* amorphous arsenic-selenium (28 at.% As and 72 at.% Se): an ML model of a learned potential mass density (ρ) 4.21 g/cm3
* bilayer AsSO4(OH): ML-r²SCAN+rVV10 (remark: this method failed a lab check) work of separation W$_{sep}$ 0.263 J/m^2
* (0001)-oriented Zr$_4$Ag$_3$GeIrPt$_3$ surface in #157: ML-RPBE DFT-RPBE adsorption energy E$_{ads}$ of H -0.17 eV
* actinium scandium neptunium oxide AcScNpO$_6$ in #163: ML-r²SCAN+U+rVV10 and HSE06 electronic contribution to the dielectric constant 3.96
* 1L Bi$_2$Se$_3$ contacted by Al(100): ML-r²SCAN+rVV10 work of separation without relaxation 0.55 J/m^2
* rhombohedral RbYS$_2$(10$\bar{1}$1)/hexagonal BN(0001) heterostructure: ML-r²SCAN+rVV10 with HSE06 band edges E$_v$(RbYS$_2$) - E$_v$(BN) 1.41 eV
* ScTiSi$_3$Ge$_3$ in #87: ML-r²SCAN, from the Fermi surface ⟨ω$_p$⟩ 4.03 eV
* barium platinum arsenide BaPtAs in #187: ML-r2SCAN room-temperature resistivity 44.9 μΩ-cm
* hexagonal C(0001)/orthorhombic Ca$_2$Ga$_2$O$_5$(010) contact: ML-r²SCAN+rVV10 with HSE06 band edges (remark: this method failed a lab check) electron barrier height 1.39 eV
* (114)-oriented intermetallic Ba$_2$Ag$_3$Zn$_4$Ga surface in #115: ML-PBEsol WF 3.25 eV
* gadolinium erbium hafnium oxide Gd$_2$Er$_4$Hf$_3$O$_{15}$ in #2: ML-HSE06 electronic contribution to the dielectric constant 3.93
* Zr$_2$Bi$_4$SeO$_{12}$ in #3: ML-r2SCAN (remark: without LO-TO splitting) maximum zone-center phonon frequency (no LO-TO splitting) 748 cm⁻¹
* β-Al$_{1.25}$In$_{0.25}$Ga$_{0.5}$O$_3$/β-(Al$_{0.375}$Ga$_{0.625}$)$_2$O$_3$ (substrate: β-Al$_{0.5}$Ga$_{1.5}$O$_3$($\bar{2}$01)): an ML model of a dielectric-dependent hybrid + SOC (remark: this method failed a lab check) E$_c$(β-Al$_{0.75}$Ga$_{1.25}$O$_3$) - E$_c$(β-Al$_{1.25}$In$_{0.25}$Ga$_{0.5}$O$_3$) -0.18 eV
* NiAl(110)/K-ended KMgF$_3$(001) interface: ML-r²SCAN+rVV10 (remark: this method failed a lab check) W$_{sep}$ 0.35 J/m^2
* amorphous aluminum-germanium-tellurium (19 at.% Al, 19 at.% Ge and 62 at.% Te): ML-r²SCAN+rVV10 (remark: a learned potential made the glass) formation energy per atom (E$_{form}$) -0.15 eV atom⁻¹
* 1L InSe contacted by Cu(111): ML-r²SCAN+rVV10 work of separation without relaxation 0.76 J/m^2